Estimated by a model fitted to DFT

## 4H-silicon carbide (P6₃mc), interstitial Na atom next to an interstitial Co atom
ML-HSE06 results
binding energy for Fermi level at the conduction band minimum (energy released on pairing): 0.86 eV

## c-boron nitride, interstitial Na atom next to Si substituting for B
estimated HSE06 results
binding energy for Fermi level at the valence band maximum (energy released on pairing): -0.66 eV

## diamond cubic Si (Fd-3m), Ge on Si's site next to Pt on Si's site
surrogate HSE06 results
binding energy for (Ge_Si–Pt_Si)²⁺ formed from Ge_Si⁰ + Pt_Si²⁺ (energy released on pairing): 0.01 eV

## zinc-blende GaAs (F-43m), interstitial Be next to interstitial K
estimated HSE06 results
binding energy for neutral pair from neutral constituents (energy released on pairing): 0.32 eV